Approximate values from a learned model for materials that may not exist (not simulated directly).

In1 Pd14 Sc1 (space group Amm2) / ML-r2SCAN meta-GGA / Fermi velocity v_F (rms): 2.87 ×10⁵ m/s
HgGaTiO4 (space group P4122) / ML-r2SCAN+U / m_n* parallel to the (001) plane: 1.42 m₀